Estimates, from a fitted model

For each compound: ML-estimated elastic stiffness c_11 [GPa]; ML-estimated hardness [GPa]; ML-estimated melting point [kelvin]; ML-estimated Debye temperature [kelvins]; ML-estimated thermal conductivity [W m⁻¹ K⁻¹]
V0.4Mo0.6O2 = 315 11.1 1726 574 7.0
PbSr0.12Nb0.88O3 = 157 4.66 1382 314 1.2
In7Hg2P3Se20 = 51 1.78 1006 169 0.64
Ho2Ti2S7 = 134 3.37 1536 323 0.9
Pt0.43Ru0.57 = 469 2.66 1978 390 62
Sr10P9F17 = 102 3.80 1142 329 2.0
Mn3Fe3Si2Ge = 218 6.9 1446 462 7.7
V0.9Cr0.1 = 258 3.54 1955 408 25
ordered Rb1.5Li0.5CrS4 = 31.5 1.39 881 192 1.1
LaGd4Sn12 = 98 1.91 1350 213 12
Sm3Te10 = 91 1.43 1320 174 21
Ba2AsI = 50.1 1.54 1558 165 1.3
SnMn6 = 130 4.75 1364 348 6.0